Crystal  Space group  Functional  Result
Ba2MoO4  P1  ML-r2SCAN meta-GGA  predicted band gap volume deformation potential 1.86 eV
Ti6MnFe5  Cmmm  ML-r2SCAN meta-GGA  abs. cross section per particle volume (small sphere in water, 700–1350 nm) 2.39 μm²/μm³
Sb5PPt2Pb3  R3m  ML-r2SCAN meta-GGA  product of resistivity and electron mean free path along the most favourable axis 28.4 ×10⁻¹⁶ Ω m²
Sr2BiGaTe5  Cmc21  ML-r2SCAN+rVV10 shifted to the HSE06 gap  n_c(589 nm) 3.98